Learned estimates of DFT results for known or invented materials.

Calculations on UFe4Ga (P-6m2, #187) with ML-DFT (r2SCAN) yield a heat of formation of -0.05 eV/atom.
With ML-DFT (r2SCAN), we obtain for RbSrI3 (Cmcm, #63) a heat of formation of -1.89 eV/atom.
With ML-DFT (r2SCAN), we obtain for ZnGa2HfO6 (P21/c, #14) a heat of formation of -2.46 eV/atom.
Calculations on Ba3CuMnO6 (C2/c, #15) with ML-DFT (r2SCAN) yield a heat of formation of -2.39 eV/atom.